Machine-learning estimates, not calculations

Compound; Theory; Remark; Work of separation [J/m²]
hexagonal Nb₃S₄(10-10) deposited on B2 ErMg(110); ML-estimated r2SCAN+rVV10; -; 2.3
Cc Cu2SiSe3(010) on R-3c CaCO3(10-14); ML-estimated r2SCAN+rVV10; -; 0.5
hexagonal ScB₂(11-20) deposited on tetragonal Zr₃Te(110); ML-estimated r2SCAN+rVV10; -; 4.6
LiGaO₂(010) covered by Cu(111); ML-estimated r2SCAN+rVV10; this method failed a lab check: a work of adhesion's change between two substrates; 1.3
tetragonal ZrAl₃(001) deposited on cubic CoAl(110); ML-estimated r2SCAN+rVV10; -; 3.6
Zr(0001) on Cu2O(111) (cuprite structure); ML-estimated r2SCAN+rVV10; this method failed a lab check: a work of adhesion's change between two substrates; 4.5
tetragonal FeNi(001) deposited on orthorhombic Zr₂Se(010); ML-estimated r2SCAN+rVV10; -; 3.2
HfSi₂(111) covered by Zn(0001); ML-estimated r2SCAN+rVV10; this method has passed no lab check, and failed one on pairs that react; 1.6
P-6m2 WC(10-10) on P63/mcm Hf5Ge3(10-10); ML-estimated r2SCAN+rVV10; -; 4.9
anti-PbCl2-type Cs₂S(101) deposited on orthorhombic MgGeN₂(100); ML-estimated r2SCAN+rVV10; -; 0.8
cubic RuAl(100) deposited on tetragonal Sn(110); ML-estimated r2SCAN+rVV10; -; 4
tetragonal W₅Si₃(101) deposited on antiperovskite Sr₃BiN(110); ML-estimated r2SCAN+rVV10; this method failed a lab check: work of separation; 1.4
cubic YB₁₂(100) deposited on tetragonal TiAl₃(112); ML-estimated r2SCAN+rVV10; -; 3.8
hexagonal Nb₃S₄(10-10) deposited on TaN(10-10) [P-6m2]; ML-estimated r2SCAN+rVV10; -; 1.6
cubic LaNi₂(110) deposited on tetragonal CaHCl(001); ML-estimated r2SCAN+rVV10; this method failed a lab check: work of separation; 0.3
TaSi₂(11−21) covered by Pd(111); ML-estimated r2SCAN+rVV10; this method has passed no lab check, and failed one on pairs that react; 4.6